Approximate values from a learned model:

Crystal & Space group & Case & Functional & Remark & Result \\
\hline
amorphous Ba42Zr42Hf16 oxide & - & - & ML-r²SCAN with HSE06's shift & a learned potential made the glass; this method failed a lab check & estimated Tauc gap 5.2 eV \\
RuAl(110) on N-ended Ti3AlN(111) (antiperovskite structure) & - & - & ML-r²SCAN+rVV10 & this method failed a lab check & work of separation 4.1 J/m² \\
amorphous Si88Al12 oxynitride with 35% N & - & - & ML-r²SCAN+rVV10 & a learned potential made the glass & density 2.7 g/cm³ \\
amorphous 60.9TiO$_2$·24.2Ta$_2$O$_5$·14.9SiO$_2$ & - & - & ML-r²SCAN+rVV10 & a learned potential made the glass & formation energy -3.1 eV/atom \\
Pm-3m LiTl(100) on Im-3m W(100), fit 3 & - & - & ML-r²SCAN+rVV10 & this method failed a lab check & work of separation 2.7 J/m² \\
Ac15W4O20 & P-1 & - & ML-r²SCANh & - & formation energy -3.0 eV per atom \\
K3Ca2BiO6 & C2/m & - & ML-DFT (r2SCAN) & - & electron effective mass 0.6 electron masses \\
Cu3Rh on amorphous HfO2 with 4.5 O/nm² between them & - & - & ML-DFT (r2SCAN) & a learned potential made the glass; this method failed a lab check & effective work function 5.4 eV \\
LaMg$_8$Sb$_6$ & R$\bar{3}$ & - & ML-r²SCAN+rVV10 & - & plasma frequency 2.1 eV \\
junction between Ca$_{0.5}$Pb$_{0.5}$Zr$_{0.5}$Hf$_{0.5}$O$_3$ and PbHf$_{0.25}$Ge$_{0.75}$O$_3$ on a (001) KTaO$_3$ substrate & - & - & an ML model of a dielectric-dependent hybrid + spin-orbit coupling & this method failed a lab check & electron barrier from the first layer into the second -1.8 eV \\
1L bismuth telluride in contact with 1T-TaS$_2$ & - & - & ML-r²SCAN+rVV10 with HSE06 band edges & this method failed a lab check & electron barrier 0.1 eV \\
Tm$_4$B$_6$O$_{15}$ & C2/c & boron-on-oxygen antisite (B$_\text{O}$) & ML-r²SCAN with HSE06 band edges & further charges may be stable; 4f levels left out & transition level above valence band (+1/0) 3.4 eV \\
Cu$_3$Ag$_2$Al$_7$ & R$\bar{3}$m & - & ML-DFT (r2SCAN) & - & shear modulus 46 GPa \\
KMgBO3 & P213 & - & ML-DFT (r2SCAN) & - & hole mass 10 m_e \\
1L MoSSe (Se side down) in contact with cobalt disilicide (110) & - & - & ML-r²SCAN+rVV10 & - & unrelaxed work of separation 0.6 J/m² \\
amorphous Si87Al7Ca6 oxynitride with 66% N & - & - & ML-r²SCAN with HSE06's shift & a learned potential made the glass; this method failed a lab check & estimated Tauc gap 4.9 eV \\